Estimated by a model fitted to DFT

When ZrC(100) with a RuB2(001) overlayer is calculated with surrogate r2SCAN+rVV10, the work of separation is 2.44 J/m².
When BiTi8O7(010) with a rock-salt NbN(100) overlayer is calculated with surrogate r2SCAN+rVV10, the work of separation is 2.05 J/m².
We ran surrogate r2SCAN+rVV10 on WC(10-10) with a TiSe2(0001) overlayer and found that its work of separation is 0.42 J/m².
When Fm-3m HoTe(100) on I4/mcm W2B(001) is calculated with surrogate r2SCAN+rVV10, the work of separation is 2.42 J/m².
When Cs2O(10-14) with a Pt2Si(100) overlayer is calculated with surrogate r2SCAN+rVV10 (remark: this method failed a lab check: work of separation), the work of separation is 0.93 J/m².
When SnTe(111) with an InSb(111)A overlayer is calculated with surrogate r2SCAN+rVV10, the work of separation is 0.63 J/m².
When TiO2-terminated SrTiO3(001) with a Cd(0001) overlayer is calculated with surrogate r2SCAN+rVV10 (remark: this method failed a lab check: a work of adhesion's change between two substrates), the work of separation is 0.69 J/m².
We ran surrogate r2SCAN+rVV10 on Fm-3m HfN(100) on Fm-3m RaF2(111) (remark: this method failed a lab check: work of separation) and found that its work of separation is 0.84 J/m².
We ran surrogate r2SCAN+rVV10 on P6/mmm VB2(10-11) on Fm-3m Pt(100) and found that its work of separation is 4.39 J/m².
When As(0001) with a Zr5Te4(110) overlayer is calculated with surrogate r2SCAN+rVV10, the work of separation is 0.66 J/m².
When ZrAl3(001) with a Zr5Si3(10-10) overlayer is calculated with surrogate r2SCAN+rVV10, the work of separation is 3.4 J/m².
When Zr3Al3C5(0001) with an YGe3(001) overlayer is calculated with surrogate r2SCAN+rVV10, the work of separation is 2.15 J/m².